Rough figures, taken from calculations and perturbed at random

## zinc-blende ZnTe, +3 state of interstitial La
approximate r2SCAN results
remark: The r2SCAN search in the smaller supercell gave a path whose top lies 0.3 eV above this path's highest saddle in that same cell
rate-limiting migration barrier (in all three dimensions): 0.29 eV

## bcc Nb, He_i
approximate r2SCAN results
migration barrier (in all three dimensions): 0.25 eV

## GaAs (F-43m), iron migration by the interstitial mechanism, zinc-blende, charge +1, unpaired electrons: 3
approximate r2SCAN results
remark: The search reached its limit of time before it had tried every likely hop, so a lower path is likelier than usual
diffusion barrier (in all three dimensions): 0.33 eV

## germanium, mobile interstitial K with charge +1
approximate r2SCAN results
migration barrier (in all three dimensions): 1.45 eV

## GeO2 (P3121), Sn migration by the interstitial mechanism, α-quartz, charge +4
approximate r2SCAN results
remark: r2SCAN's barrier changed by -0.35 eV from the smaller supercell to the larger, so it may not be converged in the cell's size
migration barrier (along [0 0 1]): 0.87 eV

## ZrO2 (P42/nmc), F hopping via vacancies, tetragonal, on O's site, paired with a vacancy of O, charge +3
approximate r2SCAN results
remark: The guest and the vacancy have formal charges of one sign, so they may repel, and be kept together only by the definition
migration barrier (within the (0 0 1) plane): 0.92 eV

## ZrSiO4, Na on interstitial sites in the +1 charge state, zircon-type
approximate r2SCAN results
migration enthalpy (along [0 0 1]): 0.03 eV

## NiSi (Pnma), P hopping via vacancies, orthorhombic, on Si's site, paired with a vacancy of Si
approximate r2SCAN results
energy barrier for diffusion (excluding formation) (at least along [0 1 0]): 1.62 eV

## HfZrO4 (Pc), diffusing W interstitials [+2], ordered ferroelectric
approximate r2SCAN results
migration barrier (along [0 0 1]): 2.82 eV

## Si2N2O, interstitial Ru in charge state +1, orthorhombic, unpaired electrons: 3
approximate HSE06 results
migration energy (along [0 0 1]): 0.93 eV

## fcc Pt, diffusing C interstitials
approximate r2SCAN results
hopping barrier for long-range diffusion (in all three dimensions): 1.51 eV

## SiC, Fe in interstitial configuration, q = 0, 3C, unpaired electrons: 2
approximate r2SCAN results
diffusion barrier (in all three dimensions): 3.37 eV

## bixbyite In2O3, Cl interstitial with charge +1
approximate r2SCAN results
migration barrier (in all three dimensions): 1.01 eV

## ZnSe (F-43m), H interstitial in charge state -1, zinc-blende
approximate r2SCAN results
hopping barrier for long-range diffusion (in all three dimensions): 1.25 eV